Estimates, from a fitted model

Parameter used for tetragonal Sc0.95PrSb0.96Bi0.04 (I4/mmm) — ML-estimated lattice constant c: 12.81 Å